| crystal | space group | case | functional | remark | result |
|---|---|---|---|---|---|
| cadmium zinc sulfide (CdZnS2) | #115 | temperature: 300 | ML-r2SCAN+rVV10 | - | Tr(κL)/3 of the isotopically pure material at 300 K (BTE, r2SCAN functional) 14.5 W/(m K) |
| Fe | #229 | dilute Ag dopant | ML-r2SCAN | - | solution energy relative to the elemental solute 1.99 eV |
| Ca2MnZnSi2O8 | #166 | - | ML-r2SCAN+U and HSE06 | - | static dielectric constant ε0 12.5 |
| CoMn on amorphous HfO2 | - | - | ML-r2SCAN | a learned potential made the glass | work of adhesion Wad for rigid separation 2.35 J m-2 |
| IrPTe | #198 | temperature: 300 | ML-r2SCAN | - | Tr(κL)/3 of the isotopically pure material at 300 K (BTE, r2SCAN functional) 37 W/(m K) |
| hafnium zirconium sulfide (Hf3ZrS8) | #166 | Sc atom occupying a Hf lattice site | ML-HSE06 | further charges may be stable | acceptor ionization energy (0/-1) 0.04 eV |
| BeAgHgBS4 | I-42m | - | ML-r2SCAN | - | estimated Eg 1.70 eV |
| tin selenide (SnSe2) | #72 | N atom occupying a Se lattice site | an ML model of the study of a defect (r2SCAN+rVV10, against HSE06's band edges, with one trapped carrier's self-interaction removed) | further charges may be stable | formation energy of the defect with the Fermi level at mid-gap, under growth conditions that favour it 3.37 eV |
| KPt2S3 | R-3m | - | ML-r2SCAN+rVV10 | - | elastic shear modulus 19.5 GPa |
| F-43m AlP (110) grown on P-4m2 Ga2AsP (100) [zincblende (110)] | - | - | ML-r2SCAN+rVV10 | this method failed a lab check | W_sep 2.19 J m-2 |
| MgPNS2 | #36 | - | ML-r2SCAN+rVV10 | - | conduction-band effective mass 0.79 m_e |
| BaTiO3/Ba0.5Sr0.5TiO3 heterojunction, (001) orientation, at the in-plane lattice constant of BaTiO3 | - | - | an ML model of a dielectric-dependent hybrid with spin–orbit coupling | this method failed a lab check | conduction-band edge of Ba0.5Sr0.5TiO3 above that of BaTiO3 0.05 eV |
| TiSnWO7 | P21/c | - | ML-r2SCAN and r2SCAN+rVV10 | - | static dielectric constant ε0 40.4 |
| InZr2(PO4)3 | #167 | Al atom occupying an In lattice site | ML-r2SCAN with HSE06 band edges | further charges may be stable | (+1/0) CTL above the VBM 3.48 eV |
| Sr(N3)2·2H2O | #14 | - | ML-r2SCAN+rVV10 | - | conduction-band effective mass 4.7 m_e |
| Ge4Te3Se | #160 | Ge–Te exchange defect, charge: 0 | ML-r2SCAN+rVV10 | - | formation energy of a close antisite pair 1.15 eV |
| barium tin ruthenium oxide (BaSnRuO5) | #11 | - | ML-HSE06 | - | high-frequency relative permittivity 4.49 |
| Nd2CdCu2SnTe7S2 | #47 | - | ML-HSE06+D3 | 4f levels left out | estimated Eg 0.00 eV |
| PtTeS (2L) | - | - | ML-r2SCAN+rVV10 | this method failed a lab check | work of separation W_sep 0.359 J m-2 |
| (1 1 2) Cs3Ca2At2Cl5 surface | #139 | - | ML-r2SCAN+rVV10 | - | E_vac − E_VBM 5.36 eV |
| crystalline Ru3Zr on amorphous Al2O3 with 2 O/nm² between them | - | - | ML-r2SCAN | a learned potential made the glass; this method failed a lab check | effective work function (EWF) 4.33 eV |
| RaCO3 | P1 | N on O's site, in the growth that favours it most | ML-r2SCAN with HSE06 band edges | further charges may be stable | formation energy ΔEf with the Fermi level at the center of the bandgap 2.09 eV |
| Cu3Au (111) in contact with HfO2 (100) (polar orthorhombic hafnia type) | - | - | ML-r2SCAN+rVV10 with HSE06 band edges | - | electron Schottky barrier 1.94 eV |
| cesium rubidium calcium arsenide (CsRbCa2As2) | #99 | - | ML-r2SCAN+rVV10 | - | conduction-band effective mass 0.28 m_e |
| film of CoGa on InAlP2 (001) | - | - | ML-r2SCAN with HSE06 band edges | this method failed a lab check | electron Schottky barrier 1.09 eV |
| Mg3MnZn6Hg3Te13 | P-3m1 | - | ML-r2SCAN | - | conduction-band effective mass 0.146 m_e |
| barium gallium arsenide (BaGa2As2) | #14 | (1 2 1) surface plane | ML-r2SCAN | - | E_vac − E_VBM 3.91 eV |
| crystalline MgNb gate electrode on a-HfO2 | - | - | ML-r2SCAN | a learned potential made the glass; this method failed a lab check | effective work function (EWF) 3.47 eV |
| Zn5Sn2Si3N10 | #82 | - | ML-r2SCAN+rVV10 | - | conduction-band effective mass 0.263 m_e |
| Ge4SeS3 | #2 | Al atom occupying a Ge lattice site | an ML model of the study of a defect (r2SCAN+rVV10, against HSE06's band edges) | further charges may be stable | formation energy of the defect with the Fermi level at mid-gap, under growth conditions that favour it 1.67 eV |
| Ga in Ag at 800 K | - | - | ML-r2SCAN | - | grain boundary segregation free energy -0.19 eV |
| K2BaCdP2 | Pmc21 | at 300 K | ML-r2SCAN+rVV10 | - | lattice contribution to thermal conductivity in the isotopically pure limit 1.30 W/(m K) |